Calculated results with some random noise added

Compound; Space group; Case; Method; Remark; Result
corundum (alumina); -; Y–C defect pair (Y_Al–C_Al); approximate DFT-HSE06; "C_Al–Y_Al(-4) has rearranged away from the named sites; the host may rearrange around C_Al–Y_Al(-4); C_Al–Y_Al(-5) can rearrange into a lower defect; C_Al–Y_Al(-5) has rearranged away from the named sites; the host may rearrange around C_Al–Y_Al(-5); C_Al–Y_Al(-5) may not be converged"; E(-5/-4) - E_VBM 6.92 eV
HfZrO4; Pc; Sc on Hf's site next to Ta on Hf's site, an ordered alloy; approximate DFT-HSE06; some electrons of Sc_Hf–Ta_Hf(-4) may be the host's own; E(-4/-1) - E_VBM 5.5 eV
alpha-gallium nitride; -; Li–C defect pair (Li_Ga–C_Ga); approximate DFT-HSE06; the host may rearrange around C_Ga–Li_Ga(+2); E(+1/+2) - E_VBM -0.12 eV
beta-silicon nitride; -; C-for-Si substitution (C_Si); approximate DFT-HSE06; -; E(0/+1) - E_VBM 0.48 eV
beta-gallium oxide; -; S–N defect pair (S_O–N_O); approximate DFT-HSE06; -; E(+1/+3) - E_VBM 1.55 eV
baddeleyite-type hafnium oxide; -; N–H defect pair (Nᵢ–Hᵢ); approximate DFT-HSE06; "H_i–N_i(-2) can rearrange into a lower defect; the host may rearrange around H_i–N_i(-2); the host may rearrange around H_i–N_i(-4); H_i–N_i(-4) may not be converged; H_i–N_i can rearrange into a lower defect"; E(-4/-2) - E_VBM 5.44 eV
2H-WS2; P63/mmc; Ti on W's site; approximate DFT-HSE06; -; E(-2/-1) - E_VBM 1.09 eV
α-quartz silica; -; vacancy–Sn defect pair (V_Si–Sn_Si); approximate DFT-HSE06; "Sn_Si–v_Si(-2) can rearrange into a lower defect; Sn_Si–v_Si(-2) may not be converged; Sn_Si–v_Si(-4) may not be converged; Sn_Si–v_Si can rearrange into a lower defect"; E(-4/-2) - E_VBM 5.27 eV
C-type scandium oxide; -; Mg-for-Sc substitution (Mg_Sc); approximate DFT-HSE06; -; E(-1/0) - E_VBM 0.97 eV
4H-SiC; P63mc; O on C's site next to O on C's site; approximate DFT-HSE06; O_C–O_C(+4) may not be converged; E(+2/+4) - E_VBM 0.71 eV
silicon-I; -; substitutional S impurity (S_Si); approximate DFT-HSE06; -; E(0/+1) - E_VBM 1.02 eV
rutile GeO2; P42/mnm; As on Ge's site next to interstitial H; approximate DFT-HSE06; -; E(0/+2) - E_VBM 2.85 eV
monoclinic zirconia; P2₁/c; Y–Ge defect pair (Y_Zr–Ge_Zr); approximate DFT-HSE06; -; E(-1/0) - E_VBM -0.02 eV
rhombohedral lanthanum aluminate; -; vacancy–Mg defect pair (V_Al–Mg_Al); approximate DFT-HSE06; the host may rearrange around Mg_Al–v_Al(0); E(-2/0) - E_VBM 1.72 eV
zircon-type hafnium silicate; -; Al–Al defect pair (Al_Si–Al_Si); approximate DFT-HSE06; "the host may rearrange around Al_Si–Al_Si(+2); the host may rearrange around Al_Si–Al_Si(+1)"; E(+1/+2) - E_VBM -0.15 eV
2H-aluminum nitride; -; Ge–Ge defect pair (Ge_Al–Ge_Al); approximate DFT-HSE06; -; E(0/+2) - E_VBM 4.36 eV